Output of a DFT surrogate for known or invented materials (not first-principles results):

ML-r2SCAN+U run on lithium iron(III) oxide (space group Pmmn) (remark: without LO-TO splitting) finished: highest Γ-point phonon frequency = 606 1/cm
ML-r2SCAN+U run on SrCd(CO3)2 (space group R-3) (remark: without LO-TO splitting) finished: highest Γ-point phonon frequency = 1412 1/cm
ML-r2SCAN run on B3AlO6 (space group C2) (remark: without LO-TO splitting) finished: highest Γ-point phonon frequency = 1575 1/cm
ML-r2SCAN run on AuIn₆Ga₂O₈ (space group Fm3̄m) (remark: without LO-TO splitting) finished: highest Γ-point phonon frequency = 625 1/cm
ML-r2SCAN run on CaIn₂GeO₆ (space group R3) (remark: without LO-TO splitting) finished: highest Γ-point phonon frequency = 652 1/cm
ML-r2SCAN+rVV10 run on ZrAsBrO₂F₁₀ (space group I4/mmm) (remark: without LO-TO splitting) finished: highest Γ-point phonon frequency = 1166 1/cm
ML-r2SCAN+U run on CaMoON2 (space group P1) (remark: without LO-TO splitting) finished: highest Γ-point phonon frequency = 998 1/cm
ML-r2SCAN run on BaSr₃HfO₆ (space group R3̄c) (remark: without LO-TO splitting) finished: highest Γ-point phonon frequency = 620 1/cm
ML-r2SCAN+U run on lanthanum ferrite (space group R3̄c) (remark: without LO-TO splitting) finished: highest Γ-point phonon frequency = 682 1/cm
ML-r2SCAN+rVV10 run on TiMnCr₂S₁₀ (space group P2₁/m) (remark: without LO-TO splitting) finished: highest Γ-point phonon frequency = 515 1/cm
ML-r2SCAN run on Ba₁₂PtAu₆ (space group Im3̄) (remark: without LO-TO splitting) finished: highest Γ-point phonon frequency = 112 1/cm
ML-r2SCAN+rVV10 run on Ba₃Se₂O (space group P1) (remark: without LO-TO splitting) finished: highest Γ-point phonon frequency = 322 1/cm
ML-r2SCAN run on Li6MgO4 (space group Fd-3m) (remark: without LO-TO splitting) finished: highest Γ-point phonon frequency = 683 1/cm
ML-r2SCAN run on SrHfV₂O₈ (space group C2/m) (remark: without LO-TO splitting) finished: highest Γ-point phonon frequency = 973 1/cm
ML-r2SCAN+rVV10 run on La₃InSr₂Se₈ (space group C2/m) (remark: without LO-TO splitting) finished: highest Γ-point phonon frequency = 201 1/cm
ML-r2SCAN run on Zn₂SbBr (space group Pna2₁) (remark: without LO-TO splitting) finished: highest Γ-point phonon frequency = 255 1/cm
ML-r2SCAN run on NaInF₄ (space group P3₁) (remark: without LO-TO splitting) finished: highest Γ-point phonon frequency = 528 1/cm
ML-r2SCAN+U run on MnCr(PO4)2 (space group P21/m) (remark: without LO-TO splitting) finished: highest Γ-point phonon frequency = 1211 1/cm
ML-r2SCAN+U+rVV10 run on Tl3Mo2Br9 (space group P63/m) (remark: without LO-TO splitting) finished: highest Γ-point phonon frequency = 243 1/cm
ML-r2SCAN+rVV10 run on HgTeS3 (space group Cc) (remark: without LO-TO splitting) finished: highest Γ-point phonon frequency = 376 1/cm
ML-r2SCAN run on EuLiSbF (space group P4/nmm) (remark: without LO-TO splitting) finished: highest Γ-point phonon frequency = 345 1/cm
ML-HSE06 run on Y₈W₉Cr₃O₄₈ (space group R3) (remark: without LO-TO splitting) finished: highest Γ-point phonon frequency = 1071 1/cm
ML-r2SCAN run on AuF4 (space group Fdd2) (remark: without LO-TO splitting) finished: highest Γ-point phonon frequency = 636 1/cm
ML-HSE06 run on Ba₃ZnBiMnO₉ (space group P6₃mc) (remark: without LO-TO splitting) finished: highest Γ-point phonon frequency = 734 1/cm
ML-r2SCAN+U run on Ca₃V₂Si₃O₁₂ (space group Cmcm) (remark: without LO-TO splitting) finished: highest Γ-point phonon frequency = 1035 1/cm
ML-r2SCAN run on CsNaCaI₃Br (space group Pmc2₁) (remark: without LO-TO splitting) finished: highest Γ-point phonon frequency = 209 1/cm
ML-r2SCAN+U run on PbMn₂O₅ (space group P1̄) (remark: without LO-TO splitting) finished: highest Γ-point phonon frequency = 711 1/cm
ML-r2SCAN+rVV10 run on ZnGaAlTe₂Se₂ (space group P1) (remark: without LO-TO splitting) finished: highest Γ-point phonon frequency = 341 1/cm
ML-r2SCAN+U run on CdAl₁₀O₁₆ (space group R3m) (remark: without LO-TO splitting) finished: highest Γ-point phonon frequency = 880 1/cm
ML-r2SCAN run on SrSiIrS₂O₁₀ (space group P312) (remark: without LO-TO splitting) finished: highest Γ-point phonon frequency = 1180 1/cm
ML-r2SCAN+rVV10 run on CaEu₇Er₂Te₁₁ (space group Pm3̄m) (remark: without LO-TO splitting) finished: highest Γ-point phonon frequency = 157 1/cm
ML-r2SCAN+rVV10 run on Li₃HfSnN₃ (space group P3m1) (remark: without LO-TO splitting) finished: highest Γ-point phonon frequency = 698 1/cm